Surrogate-model predictions

Within ML-estimated r2SCAN+rVV10, BAs(110) on top of LaOF(100) is found to have a work of separation of 0.5 J m⁻².

ScAs(100) on top of PbSb2O6(10-12) was studied in ML-estimated r2SCAN+rVV10 (remark: this method failed a lab check: work of separation), where its work of separation equals 1.5 J m⁻².

Within ML-estimated r2SCAN+rVV10, Fm-3m YSb(100) on P4/mmm TiAl(001) is found to have a work of separation of 2.5 J m⁻².

Within ML-estimated r2SCAN+rVV10, BaCl2(001) on top of RbYS2(10-14) is found to have a work of separation of 0.5 J m⁻².

Pm-3m ThTe(110) on Pm-3m BaMoO3(100) was studied in ML-estimated r2SCAN+rVV10, where its work of separation equals 2.3 J m⁻².

Within ML-estimated r2SCAN+rVV10, NiSi(001) on top of CaAg(001) is found to have a work of separation of 2.2 J m⁻².

CuSe2(101) on top of Rh(100) was studied in ML-estimated r2SCAN+rVV10, where its work of separation equals 2.7 J m⁻².

Ga2Te5(100) on top of SrZnF4(112) was studied in ML-estimated r2SCAN+rVV10, where its work of separation equals 0.4 J m⁻².

Within ML-estimated r2SCAN+rVV10, Nb4N5(001) on top of BAs(100) (remark: this method failed a lab check: work of separation) is found to have a work of separation of 2.4 J m⁻².

Within ML-estimated r2SCAN+rVV10, Cmcm LaRh(001) on P63/mmc ScTe(10-11) is found to have a work of separation of 1.9 J m⁻².

Within ML-estimated r2SCAN+rVV10, ScPt3(100) on top of SrTiN2(001) (remark: this method failed a lab check: work of separation) is found to have a work of separation of 2.1 J m⁻².

Within ML-estimated r2SCAN+rVV10, Fm-3m NdS(100) on I4/mcm Ni2B(101) is found to have a work of separation of 2.5 J m⁻².

Within ML-estimated r2SCAN+rVV10, HfGeO4(001) on top of Ge4As2Te7(0001) is found to have a work of separation of 0.4 J m⁻².

Within ML-estimated r2SCAN+rVV10, FeRh(110) on top of SrHfO3(001) (remark: this method failed a lab check: work of separation) is found to have a work of separation of 1.7 J m⁻².

CoSi(100) on top of NbAs(001) was studied in ML-estimated r2SCAN+rVV10, where its work of separation equals 4.2 J m⁻².

Within ML-estimated r2SCAN+rVV10, Nb3Au(110) on top of BaMoO4(101) (remark: this method failed a lab check: work of separation) is found to have a work of separation of 1.4 J m⁻².

Within ML-estimated r2SCAN+rVV10, V3Si(100) on top of HfSe2(0001) (remark: this method failed a lab check: work of separation) is found to have a work of separation of 1.4 J m⁻².

SrF2(111) on top of YSF(0001) was studied in ML-estimated r2SCAN+rVV10, where its work of separation equals 1 J m⁻².

ScNi2(111) on top of Mg(10-10) was studied in ML-estimated r2SCAN+rVV10, where its work of separation equals 2.7 J m⁻².

CdZnTe2(100) [zincblende (110)] on top of La2Zr2O7(110) was studied in ML-estimated r2SCAN+rVV10, where its work of separation equals 0.4 J m⁻².

Within ML-estimated r2SCAN+rVV10, R-3m B6As(10-11) on Fm-3m LiI(110) is found to have a work of separation of 0.7 J m⁻².

Mg(10-10) on top of MgO2H2(0001) was studied in ML-estimated r2SCAN+rVV10 (remark: this method failed a lab check: work of separation), where its work of separation equals 0.3 J m⁻².

Y2C(0001) on top of TaB(001) was studied in ML-estimated r2SCAN+rVV10, where its work of separation equals 2.7 J m⁻².

Nb3Sn(111) on top of hexagonal ZnS(10-10) [4H polytype] was studied in ML-estimated r2SCAN+rVV10 (remark: this method failed a lab check: work of separation), where its work of separation equals 2.1 J m⁻².